None of the values below was calculated or measured; each is a machine-learned estimate of what the named method would yield. Some random noise has been added.

Going by ML-estimated DFT-r2SCAN, the solute segregation energy (energy with the dopant at its preferred interface site less that with it in the semiconductor) for an extra Ta atom between lattice sites at the buried interface of BaGe (relaxed from COD 2311050)-covered Si (111) (remark: an idealized interface) should be -0.64 eV.
Result for the Mn_i defect in the interfacial region of NbGe2/Si (001) (remark: an idealized interface), ML-estimated DFT-r2SCAN level, segregation energy (energy change on moving the dopant from inside the semiconductor to its most stable interface site): about -2.3 eV.
In the case of a substitutional Sb atom where ZrRh3 meets Si (001) (remark: an idealized interface), the best-site segregation energy (interface minus semiconductor interior) from ML-estimated DFT-r2SCAN is -1.0 eV.
The predicted segregation energy (final minus initial energy as the dopant leaves the semiconductor interior for the best interface site) for the Ca/Si (110) heterointerface hosting one Ge atom in place of a host Si atom (remark: an idealized interface), using ML-estimated DFT-r2SCAN, is 0.0 eV.
Within the ML-estimated DFT-r2SCAN approximation, the segregation energy (best interface site versus semiconductor bulk, negative values favour pile-up) for substitutional Ge on the Si site at the interface between Ni2Ga3 (relaxed from COD 7221118) and Si (110) (remark: an idealized interface) takes the value about 0.0 eV.
For the dopant segregation energy (best interface site relative to the semiconductor interior, negative if the interface is preferred) for the Hf3Ge2 (U3Si2 type)/Ge (110) heterointerface hosting the Ti_i defect (remark: an idealized interface), the ML-estimated DFT-r2SCAN value is about -2.8 eV.
For the segregation energy for an interface between CoSi2 and Ge (111) containing Nb at an interstitial site (remark: an idealized interface), the ML-estimated DFT-r2SCAN value is -3.1 eV.
Modelling TiAl (L10) on Si (111) with interstitial Zr at the interface (remark: an idealized interface) with ML-estimated DFT-r2SCAN, one finds that the segregation energy is -2.2 eV.
The ML-estimated DFT-r2SCAN best-site segregation energy (interface minus semiconductor interior) for the ZrPt3/Ge (110) interface with a substitutional P atom (remark: an idealized interface) is -1.32 eV.
